At the ML-r2SCAN level, HfCrBaO6 (P-421m, No. 113) shows a static εr of 18.9. According to ML-r2SCAN, ZnRh2 (P21/m, No. 11) has a plasma frequency of 3.64 eV. At the ML-r²SCAN+rVV10 level, a (10-1) slab of NbK2Cl4F2 (C2/m, No. 12) shows a surface energy σ of 0.19 J/m^2. At the ML-r2SCAN level, weberite strontium pyroantimonate (calculated at 300 K) shows a lattice contribution to thermal conductivity in the isotopically pure limit of 3.8 W/m-K.